# Properties predicted by machine learning (not first-principles results)

We ran ML-HSE06 on C₆H₁₀Ge₂O₂ in P1̄, no. 2 and found that its predicted band gap is 4.20 eV. When NbTeOF7 in Cm is calculated with ML-HSE06, the predicted band gap is 5.97 eV. When CuRhAs2S6 in C2/c is calculated with ML-HSE06, the predicted band gap is 1.26 eV. When Sn₃ZnBi₂Sr₂O₁₂ in Cm, no. 8 is calculated with ML-HSE06, the predicted band gap is 3.73 eV. When ZnVTlH₂F₇ in P1, no. 1 is calculated with ML-HSE06, the predicted band gap is 3.75 eV. We ran ML-HSEsol on GaZn₁₁Po₈O₄ in P1, no. 1 and found that its predicted band gap is 0.00 eV. When CoSc₆YAcBr₃Cl₁₂ in P1̄, no. 2 is calculated with ML-HSE06, the predicted band gap is 1.16 eV. We ran ML-HSE06 on Ca6Ge3Au3Se14S in P-1 and found that its predicted band gap is 0.12 eV. We ran ML-DD-r²SCANH with spin-orbit coupling on Hf₂Al₂O₇ in Fd3̄m, no. 227 and found that its predicted band gap is 5.45 eV. When V₂PdCa₂O₈ in Aea2, no. 41 is calculated with ML-GW (G0W0@HSE06), the predicted band gap is 4.08 eV. When TiCuLaBaO₆ in P4/mmm, no. 123 is calculated with ML-HSE06, the predicted band gap is 1.67 eV. We ran ML-HSE06 on Bi₂SrO₆ in P6₃/mcm, no. 193 and found that its predicted band gap is 2.77 eV. We ran ML-HSE06 on SnHVO₃ in I4̄2d, no. 122 and found that its predicted band gap is 2.58 eV. When ZrPrCl₇ in Pc, no. 7 is calculated with ML-HSE06 (remark: 4f levels left out), the predicted band gap is 4.66 eV. We ran ML-HSE06 on Na₄Co₇Ta₆O₂₄ in Cm, no. 8 and found that its predicted band gap is 3.39 eV. We ran ML-HSE06 on InZnRbO₃ in Pbca, no. 61 and found that its predicted band gap is 2.88 eV. We ran ML-HSE06 on ScBe₃N₃ in P3̄1m, no. 162 and found that its predicted band gap is 2.88 eV. When ZnInHfN3 in P21/c is calculated with ML-HSE06, the predicted band gap is 2.32 eV. We ran ML-HSE06 on PdScOSe in P4/nmm, no. 129 and found that its predicted band gap is 0.00 eV. When TaMn₂Na₃O₆ in C2/m, no. 12 is calculated with ML-GW (G0W0@r²SCAN), the predicted band gap is 3.88 eV. When C₁₉H₁₈O₃ in P1̄, no. 2 is calculated with ML-HSE06, the predicted band gap is 3.64 eV. We ran ML-HSE06 on TbKSi₂O₆ in C2/c, no. 15 (remark: 4f levels left out) and found that its predicted band gap is 6.66 eV. We ran ML-HSE06 on NaAsSe3F6 in C2/m and found that its predicted band gap is 2.80 eV. When C₁₄H₁₅NO₃S in P2₁, no. 4 is calculated with ML-HSE06, the predicted band gap is 4.59 eV.